Machine-learning estimates, not calculations

1. hexagonal Be(10-11) on a cubic LaRh2(111) substrate: estimated r2SCAN+rVV10 work of separation (WoS) 2.75 J/m2
2. P42/n Nb3Si(100) on Pm-3n Nb3Pt(100): estimated r2SCAN+rVV10 work of separation (WoS) 4.9 J/m2
3. cubic Pt(100) on an orthorhombic CaH2(011) substrate: estimated r2SCAN+rVV10 (remark: this method failed a lab check: work of separation) work of separation (WoS) 2.94 J/m2
4. Pm-3m RuAl(100) on I4/mmm MoSi2(101): estimated r2SCAN+rVV10 work of separation (WoS) 5.84 J/m2